We used a machine-learned model to estimate what the named method would give for every value below; these are not calculations or measurements. Some random noise has been added.

Q: What is the ML-estimated r²SCAN best-site segregation energy for one Mn atom in an interstitial position at the Ge(110) face beneath a layer of V3Pt (relaxed from COD 1538794) (remark: an idealized interface)? A: -2.7 eV.
If ML-estimated r²SCAN is used for a single S interstitial at the amorphous Ta0.7Ga0.3O2.2/Si(001) interface (remark: an idealized interface; a learned potential made the glass), the resulting segregation energy (best interface site versus semiconductor bulk, negative values favour pile-up) is about -2.60 eV.
Turning to Rh(111) deposited over 11.8 atoms/nm² of H on rutile-type TiO2(110) (remark: not checked against measurements), the ML-estimated r²SCAN work of separation (relaxed separated slabs minus the joined interface, per unit area, with the impurity on its preferred side) amounts to 0.3 J m-2.
Question: For the Sn(100)/HfGeO4(001) stack with H at a dose of 2.1e14 cm^-2 between the layers (remark: this method failed a lab check: a work of adhesion's change between two substrates), what is the relaxed separation work in ML-estimated r2SCAN+rVV10? Answer: about 0.3 J m-2.
What does ML-estimated HSE give for the complex binding energy (positive means attraction) for neutral pair from neutral constituents of Sn on Si's site next to interstitial N in 3C-SiC (F-43m)? 0.7 eV.
We consider the Co(0001)/MgWO4(010) interface after the addition of 4.4 atoms/nm² of F (remark: this method failed a lab check: a work of adhesion's change between two substrates), for which the ML-estimated r2SCAN+rVV10 interfacial work of separation is 0.6 J m-2.
The ML-estimated HSE functional places the neutral-pair binding energy (positive when the pair is more stable than its separate neutral parts) for a defect pair in MoTe2 monolayer with a single P atom replacing Te next to a single Zn adatom at 1.9 eV.
The entry for Ag(111) on Mo-terminated Mo3Si(001) with a sheet density of 2.8e14 Zr atoms per cm² trapped beneath the film (remark: not checked against measurements) records the ML-estimated r²SCAN relaxed separation work (lower of the values for leaving the impurity on the film or on the substrate) as 2.19 J m-2.
Going by ML-estimated HSE, the binding energy (positive if they attract) (between neutral defects) for a complex of tin on the silicon site and fluorine at an interstitial site (Sn(Si)–Fᵢ) in zinc blende SiGe (an ordered alloy) should be about 0.3 eV.
